Surrogate-model predictions

Fm-3m Ag (100)/P6_3/mmc Ti2GaN (10-11) | estimated r2SCAN+rVV10 | work of separation: 2.05 J/m²
Pm-3m Ni3Ge (111)/Fm-3m NiSi2 (111) | estimated r2SCAN+rVV10 | work of separation: 3.09 J/m²
Im-3m Ta (100)/R-3m Th3N4 (0001) | estimated r2SCAN+rVV10 (remark: this method failed a lab check: work of separation) | work of separation: 3.07 J/m²
film of Ca (111) on Sr-terminated SrZrO3 (101) | estimated r2SCAN+rVV10 (remark: this method failed a lab check: a work of adhesion's change between two substrates) | work of separation: 0.93 J/m²
P-62m TaN (11-20)/P4/mmm NbRu (101) | estimated r2SCAN+rVV10 | work of separation: 4.01 J/m²
Pm-3m VIr3 (110)/P2/c YTaO4 (010) | estimated r2SCAN+rVV10 (remark: this method failed a lab check: work of separation) | work of separation: 1.37 J/m²
I4/m Nb5Se4 (110)/Cccm SrGa2Te4 (010) | estimated r2SCAN+rVV10 (remark: this method failed a lab check: work of separation) | work of separation: 0.36 J/m²
R-3m NaYS2 (10-14)/P4/nmm CaHCl (001) | estimated r2SCAN+rVV10 | work of separation: 0.62 J/m²
Pmc2_1 ScAlN2 (010) [wurtzite (10-10)]/P4/nmm BaHI (001) | estimated r2SCAN+rVV10 | work of separation: 0.43 J/m²
Pnma Co2Si(100) on Pnma TaVO5(100) | estimated r2SCAN+rVV10 (remark: this method failed a lab check: work of separation) | work of separation: 1.35 J/m²
Pm-3m TmIn3 (110)/Pnnm PtO2 (110) | estimated r2SCAN+rVV10 (remark: this method failed a lab check: work of separation) | work of separation: 3.9 J/m²
Pm-3m UO3 (110)/Cmc2_1 Sr2Nb2O7 (010) | estimated r2SCAN+rVV10 | work of separation: 0.8 J/m²
film of Cd (0001) on BaWO4 (101) | estimated r2SCAN+rVV10 (remark: this method failed a lab check: a work of adhesion's change between two substrates) | work of separation: 0.45 J/m²
Fm-3m NdSe (100)/Cmcm LaRh (010) | estimated r2SCAN+rVV10 | work of separation: 1.01 J/m²
P21/m Ir4Si5(100) on P-3m1 SrMg2N2(0001) | estimated r2SCAN+rVV10 (remark: this method failed a lab check: work of separation) | work of separation: 2.51 J/m²
P6_3/mmc Ti (10-10)/R-3m Ca2PI (0001) | estimated r2SCAN+rVV10 (remark: this method failed a lab check: work of separation) | work of separation: 0.7 J/m²